Crystal, Symmetry, Case, Method, Remark, Result
N-terminated diamond(111) covered by NiGe, -, -, ML-r2SCAN, -, interface energy per unit area 4.8 J/m^2
amorphous Ge18As13Te69, -, -, ML-r2SCAN with HSE06's shift, a learned potential made the glass; this method failed a lab check, predicted Tauc-plot optical bandgap 0.6 eV
monolayer SnS on ZrC(100), -, -, ML-r2SCAN+rVV10 with HSE06 band edges, this method failed a lab check, Schottky barrier to the conduction band 1.2 eV
Ra8Nd15ScO32, R-3m, (10-11) surface plane, ML-r2SCAN, -, surface energy 1.0 J/m^2
GaTa on amorphous HfSiO4 with 4.5 O/nm² between them, -, -, ML-r2SCAN, a learned potential made the glass; this method failed a lab check, effective metal work function 4.8 eV
FeBr2 bilayer, -, -, ML-r2SCAN+rVV10, this method failed a lab check, work of separation 0.21 J/m^2
CsLiS, P-1, (010) surface plane, ML-r2SCAN+rVV10, -, valence band maximum below the vacuum level 2.8 eV
amorphous Ti73Si27 oxynitride with 7% N, -, -, ML-r2SCAN+rVV10, a learned potential made the glass, tensile modulus 107 GPa
amorphous Se0.81As0.13B0.06, -, -, ML-r2SCAN with HSE06's shift, a learned potential made the glass; this method failed a lab check, predicted Tauc-plot optical bandgap 1.5 eV
BaIn2TePt8, Pmma, (101) surface, ML-RPBE, -, N adsorption energy (RPBE) 0.7 eV
V2O5, C2/c, -, ML-r2SCAN, -, hole effective mass 2.4 m_e
InAlAs2(001) covered by Mo2C, -, -, ML-r2SCAN, -, interface energy per unit area 1.6 J/m^2